# Surrogate-model predictions (not simulated directly)

With ML-r2SCAN+rVV10 with HSE06 band edges, we obtain for cubic MgAl$_{2}$O$_{4}$(110) covered by cubic ZrO$_{2}$(111) a valence band offset (ZrO$_{2}$ relative to MgAl$_{2}$O$_{4}$) of 0.40 eV.

Calculations on orthorhombic ScAlN$_{2}$(010) [wurtzite (10-10)] covered by cubic Mg$_{2}$Sn(111), fit 2 with ML-r2SCAN+rVV10 with HSE06 band edges yield a valence band offset (Mg$_{2}$Sn relative to ScAlN$_{2}$) of 2.52 eV.

With ML-r2SCAN+rVV10 with HSE06 band edges, we obtain for Fm-3m BaTe(100) on Fd-3m Gd2Ti2O7(110), fit 2 (remark: 4f levels left out) a valence band offset (BaTe relative to Gd$_{2}$Ti$_{2}$O$_{7}$) of 2.80 eV.

Calculations on monoclinic ZnSiO$_{3}$(100) covered by monoclinic As$_{2}$Te$_{3}$(001) with ML-r2SCAN+rVV10 with HSE06 band edges yield a valence band offset (As$_{2}$Te$_{3}$ relative to ZnSiO$_{3}$) of 2.65 eV.

With ML-r2SCAN+rVV10 with HSE06 band edges, we obtain for orthorhombic BaCl$_{2}$(001) covered by orthorhombic BaPdS$_{2}$(110) a valence band offset (BaPdS$_{2}$ relative to BaCl$_{2}$) of 2.62 eV.

With ML-r2SCAN+rVV10 with HSE06 band edges, we obtain for rhombohedral AlF$_{3}$(10$\bar{1}$1) covered by orthorhombic AgCuS(010), fit 2 a valence band offset (AgCuS relative to AlF$_{3}$) of 6.36 eV.

With ML-r2SCAN+rVV10 with HSE06 band edges, we obtain for hexagonal InN(10$\bar{1}$0) covered by tetragonal GeO$_{2}$(110) a valence band offset (GeO$_{2}$ relative to InN) of -2.17 eV.

Calculations on trigonal CaMg$_{2}$As$_{2}$(0001) covered by orthorhombic Au$_{2}$O$_{3}$(100) with ML-r2SCAN+rVV10 with HSE06 band edges yield a valence band offset (Au$_{2}$O$_{3}$ relative to CaMg$_{2}$As$_{2}$) of -1.00 eV.